Surrogate-model predictions

| Formula | Functional | Remark | Ideal work of separation [J/m²] |
|---|---|---|---|
| Fm3̄m RbH (110)/I4̄2d CuGaS₂ (110) | ML-estimated r2SCAN+rVV10 | - | 0.6 |
| P6/mmm YCo₅ (0001)/Fm3̄m HfO₂ (111) | ML-estimated r2SCAN+rVV10 | this method failed a lab check: work of separation | 1.4 |
| CuZn (110) in contact with NbC (001) | ML-estimated r2SCAN+rVV10 | this method has passed no lab check, and failed one on pairs that react | 1.9 |
| Pnma SrCaSn(100) on R-3c AlF3(01-12) | ML-estimated r2SCAN+rVV10 | - | 0.7 |
| Pnma SrRuO3(010) on I4/mmm BaO2(001) | ML-estimated r2SCAN+rVV10 | this method failed a lab check: work of separation | 1.7 |
| C2/m Nb₂Se (100)/P6₃mc GaN (101̄0) | ML-estimated r2SCAN+rVV10 | this method failed a lab check: work of separation | 1.6 |
| Pm3̄m LaPd₃ (100)/Fd3̄m Si (110) | ML-estimated r2SCAN+rVV10 | this method failed a lab check: work of separation | 3.7 |
| Ni (001) in contact with OsO₂ (101) | ML-estimated r2SCAN+rVV10 | this method has passed no lab check, and failed one on pairs that react | 3.1 |
| Pm3̄m CoAl (110)/P6₃/mcm Hf₅Ge₃ (101̄0) | ML-estimated r2SCAN+rVV10 | - | 4.1 |
| P6₃/mmc Hf₃Al₃C₅ (0001)/Pm3̄m PaIr₃ (100) | ML-estimated r2SCAN+rVV10 | - | 4.6 |
| P63mc ZnO(10-10) on P-3m1 CaCd2P2(0001) | ML-estimated r2SCAN+rVV10 | - | 1 |
| V (110) in contact with SrMoO₄ (001) | ML-estimated r2SCAN+rVV10 | this method failed a lab check: a work of adhesion's change between two substrates | 2.7 |
| Sn (100) in contact with AlN (101̄0) | ML-estimated r2SCAN+rVV10 | this method failed its lab check | 1.2 |
| Pm3̄m TmMg (110)/P4̄m2 InGaSb₂ (001) [zincblende (100)] | ML-estimated r2SCAN+rVV10 | this method failed a lab check: work of separation | 2 |
| Ce (001) in contact with α-cristobalite-type SiO₂ (111) | ML-estimated r2SCAN+rVV10 | this method failed a lab check: a work of adhesion's change between two substrates | 1.7 |
| P4/mmm FePt (001)/P6₃/mcm Zr₅Si₃ (0001) | ML-estimated r2SCAN+rVV10 | - | 4.4 |